ML-r2SCAN meta-GGA gives CaFe on amorphous ZrO2 (remark: a learned potential made the glass) a W_sep (unrelaxed) of 2.95 J/m2.
ML-r2SCAN meta-GGA predicts that Sn2O3F2 in P-1 has a hole effective mass of 3.9 m_e.
ML-r²SCAN+rVV10 predicts that amorphous Si90La6B4 oxynitride with 12% N (remark: a learned potential made the glass) has a per-atom formation energy of -2.72 eV per atom.
an ML model of the study of adsorption in HSE06 (starting from r²SCAN's structures) predicts that the cubic Ir1 Ta1 Ti2(110) surface in Fm-3m has an adsorption energy E_ads of H at the HSE06 level of -1.28 eV.
ML-r²SCAN, quasi-harmonic to first order predicts that monoclinic lutetium pyrosilicate (Lu2Si2O7) in P21/c has a mean linear thermal expansion coefficient at 300 K from r2SCAN of 2.0 ×10⁻⁶ K⁻¹.
ML-r2SCAN meta-GGA gives B in Au at 400 K a Gibbs energy of GB segregation of -0.29 eV.
ML-HSE06 hybrid DFT gives the rhombohedral Cs1 Gd1 S2(10-14) surface in R-3m (from the bulk band edges) an E_vac − E_VBM of 4.99 eV.
ML-HSE06 with spin–orbit coupling gives Al0.75Ga0.25As0.6875Sb0.3125/Si on Si0.5625Ge0.4375(110) (remark: this method failed a lab check) a band offset VBM(Al0.75Ga0.25As0.6875Sb0.3125) − VBM(Si) of 0.48 eV.